crystal & space group & theory & remark & result \\
\hline
CdSe1−xTex (x = 0.625)/Al0.8125Ga0.1875As0.4375Sb0.5625 interface grown on ZnTe(001) & - & ML-HSE06 + SOC & this method failed a lab check & valence band offset E_v(CdSe0.375Te0.625) − E_v(Al0.8125Ga0.1875As0.4375Sb0.5625) -0.33 eV \\
Al2O3-HfO2-SiO2 glass (molar ratio 39.9:30.8:29.4) & - & ML-r²SCAN+rVV10 & a learned potential made the glass & formation energy -3.27 eV per atom \\
Be3Cu2Hg3O8 & I41/amd & ML-r²SCAN+U & - & m_h 3.9 m₀ \\
Zn0.8125Mg0.1875S0.1875Te0.8125/ZnxMg1−xTe (x = 0.5625) interface grown on GaSb(001) & - & ML-HSE06 + SOC & this method failed a lab check & conduction band offset E_c(Zn0.5625Mg0.4375Te) − E_c(Zn0.8125Mg0.1875S0.1875Te0.8125) 0.38 eV \\
In0.6875Al0.125Ga0.1875As0.1875P0.8125/In0.8125Ga0.1875As0.75P0.25 interface grown on InP(001) & - & ML-HSE06 + SOC & this method failed a lab check & valence band offset E_v(In0.6875Al0.125Ga0.1875As0.1875P0.8125) − E_v(In0.8125Ga0.1875As0.75P0.25) -0.30 eV \\
W6Nb8O7 & P4/mmm, tetragonal & ML-r2SCAN meta-GGA & without LO-TO splitting & highest Γ-point phonon frequency 541 cm⁻¹ \\
CuAg2Au & I4/mmm & ML-r2SCAN meta-GGA & - & plasma energy 8.35 eV \\
Ir4Ta2LaAcSe14 & Cmcm, orthorhombic & ML-r2SCAN meta-GGA & - & shear modulus of elasticity 35.7 GPa \\
S53Ge34Se13 glass & - & ML-r²SCAN+rVV10 & a learned potential made the glass & formation energy -0.26 eV per atom \\
RbMgCrBr6 & P312 & ML-HSE06 hybrid DFT & - & predicted VBM–CBM gap 3.31 eV \\
YH2(111) on top of CdF2(111) & - & ML-r²SCAN+rVV10 with HSE06 band edges & this method failed a lab check & n-type Schottky barrier 0.00 eV \\
Cd0.5625Mg0.4375Se0.75Te0.25/CdSe interface grown on GaSb(001) & - & ML-HSE06 + SOC & this method failed a lab check & valence band offset E_v(Cd0.5625Mg0.4375Se0.75Te0.25) − E_v(CdSe) 0.09 eV \\